Surrogate-model predictions

When a nearest-neighbor pair of the Si vacancy and a Hf_Si substitution in zinc-blende SiGe (space group F-43m) (an ordered alloy) is calculated with ML-HSE06, the binding energy with the Fermi level at mid-gap is 0.38 eV. When the 1NN complex of an interstitial H atom with F at an interstitial site in silicon is calculated with ML-predicted HSE06, the binding energy (positive if they attract) (Fermi level at mid-gap) is 1.12 eV. We ran ML-estimated HSE06 on a nearest-neighbor pair of potassium in place of one aluminum atom and gallium substituting for oxygen in α-Al2O3 (space group R-3c) and found that its complex binding energy for total charge -3 is -0.22 eV. We ran ML-HSE06 on the 1NN complex of C occupying one Y site with a single Mn interstitial in bixbyite Y2O3 and found that its binding energy (positive if they attract) (C_Y(+1) + Mn_i(+3) → C_Y–Mn_i(+4)) is 1.09 eV. We ran ML-HSE06 on substitutional Ca on the La sublattice paired with Sc on the La site in rhombohedral LaAlO3 and found that its binding energy, neutral complex from neutral partners is 0.18 eV. When the Mn_Sr-Cl_i complex in tetragonal SrTiO3 is calculated with ML-predicted HSE06, the binding energy (Fermi level at the host's own trapped hole's level) is 0.37 eV. When a nearest-neighbor pair of a Ti_In substitution and substitutional sodium on the indium sublattice in bixbyite In2O3 (space group Ia-3) is calculated with ML-HSE06, the binding energy for E_F pinned at the conduction band's bottom is 1.05 eV. We ran ML-estimated HSE06 on a nearest-neighbor pair of a Co_i interstitial and a B atom occupying an In site in ZB InP and found that its binding energy (Fermi level at the conduction band's bottom) is 0.22 eV.